# Predictions of a model fitted to DFT for possibly hypothetical materials

## monoclinic Rb₃ErO₃ in C2/m
ML-r²SCAN+rVV10 results
bulk modulus: 35.7 GPa

## orthorhombic La₆BrPd₅ in Cmmm
ML-r2SCAN meta-GGA results
bulk modulus: 64 GPa

## triclinic C₂₄H₂₈B₂CaN₁₆O₂ in P1̄
ML-r²SCAN+rVV10 results
bulk modulus: 14.0 GPa

## orthorhombic CeNiRh₃S₅ in Cmm2
ML-r2SCAN meta-GGA results
bulk modulus: 119 GPa

## monoclinic NaSrBaGeN₃ in C2/m
ML-r2SCAN meta-GGA results
bulk modulus: 72 GPa

## orthorhombic La₄Ag₃RhO₁₂ in Pbcm
ML-r2SCAN meta-GGA results
bulk modulus: 122 GPa

## Ba3PI2 in C2/m
ML-r²SCAN+rVV10 results
bulk modulus: 27.2 GPa

## monoclinic C₆H₅O₄N₂F in P2₁/c
ML-r²SCAN+rVV10 results
bulk modulus: 16.8 GPa

## monoclinic Mg₃Sc₄Cu₃Si₅Ir₆ in Pc
ML-r2SCAN meta-GGA results
bulk modulus: 154 GPa

## orthorhombic CeVSe₃ in Cmcm
ML-r2SCAN meta-GGA results
bulk modulus: 71 GPa

## cubic Ba₄MgIn₇BSO₁₆ in I4̄3m
ML-r2SCAN meta-GGA results
bulk modulus: 93 GPa

## tetragonal Fe₄Ag₁₁Be in I4mm
ML-r2SCAN meta-GGA results
bulk modulus: 115 GPa

## tetragonal Ca₂Pt₄Ge₃As in P4̄m2
ML-r2SCAN meta-GGA results
bulk modulus: 118 GPa

## NaBa3PS3Br4 in P63
ML-r²SCAN+rVV10 results
bulk modulus: 25.9 GPa

## monoclinic Rb₂Zn₂Si₃O₉ in Pc
ML-r²SCAN+rVV10 results
bulk modulus: 57 GPa

## rhombohedral Ti₄Ir₉Ru₂Rh₉ in R3m
ML-r2SCAN meta-GGA results
bulk modulus: 306 GPa

## tetragonal SrMgZrSc₂Sn₂Rh₂ in I4/mmm
ML-r2SCAN meta-GGA results
bulk modulus: 68 GPa

## ScV3Bi2Ru6 in Pmn21
ML-r2SCAN meta-GGA results
bulk modulus: 199 GPa

## trigonal SmGeSbO₆ in P312
ML-r2SCAN meta-GGA results
bulk modulus: 167 GPa

## orthorhombic La₅NiSn₂ in Pbam
ML-r2SCAN meta-GGA results
bulk modulus: 46.4 GPa

## orthorhombic CaTi₂SrO₆ in Amm2
ML-DFT (PBEsol) results
bulk modulus: 143 GPa

## tetragonal LaMgCuGe₂ in I4̄m2
ML-r2SCAN meta-GGA results
bulk modulus: 79 GPa

## hexagonal LiMgTa₂HO₄ in P6̄c2
ML-r2SCAN meta-GGA results
bulk modulus: 174 GPa

## tetragonal Sc₂ZrPtC in P4/mmm
ML-r2SCAN meta-GGA results
bulk modulus: 140 GPa